## Sn [I41/amd], isolated Nb solute atom
ML-r²SCAN results
heat of solution ΔH_sol from the pure element: 1.62 eV

## Ir [Fm-3m], isolated Sc solute atom
ML-r²SCAN results
heat of solution ΔH_sol from the pure element: -2.41 eV

## C [P63/mmc], isolated Sb solute atom
ML-r²SCAN+rVV10 results
heat of solution ΔH_sol from the pure element: 7.29 eV

## Sb [R-3m], dilute Co solute
ML-r²SCAN+rVV10 results
heat of solution ΔH_sol from the pure element: 1.56 eV